Estimates, from a fitted model

For each compound: ML-estimated band gap energy [eV]; ML-estimated average volume per atom [Å³]; ML-estimated melting point [kelvin]; ML-estimated polycrystalline bulk modulus [GPa]; ML-estimated polycrystalline shear modulus [gigapascals]
Be2P0.98Nb0.02N3: 5.51 7.99 2008 220 170
Pt0.05Ru0.95Se2: 0.81 17.46 1668 150 90
Li4Be8Al8SiO24: 8.16 9.18 1741 130 90
Ga3SiAg3S8: 2.91 21.0 1165 51 21
Sb0.47Bi0.53SeI: 1.41 31.7 773 23 11
Ag3TaTe2Se2: 1.78 29.3 1034 22 11
Cu3S2Br2: 1.38 20.7 760 37 14
Na3CeSb2: 0.77 29.0 1168 32 19
Ce0.89Bi0.11O2: 2.91 13.67 2530 190 73
CaTa2V2O11 [Cm]: 2.54 14.33 1689 80 41
As2Se2.9O0.1: 1.86 25.8 609 18 13
KAg2TeSe6: 1.57 27.6 713 23 11
Rb4Rh4C19: 1.99 16.62 1340 54 32
Al2Te2.8Se0.2: 1.99 31.6 1217 28 15
zinc nitride fluoride: 3.28 13.10 1505 100 41
Rb4Si(PSe3)4: 2.22 30.1 786 14 7.3
RbRuF4.8Cl1.2: 2.05 18.22 570 15 8
Ge0.87TePb0.13: 0.55 28.2 819 35 18
Gd3WBr0.1Cl2.9O6: 3.69 15.05 1681 110 50
MgAl4Sb4Se: 1.74 28.4 1307 54 26
CsCu0.9Cd0.1I3: 1.37 40.3 684 13 5.9
SAgSbO: 2.09 18.44 906 41 19
C5H7Br0.95Mo0.05O2Pd: 2.62 11.39 453 11 6.2
CaSbO2Br: 3.59 19.64 1159 41 21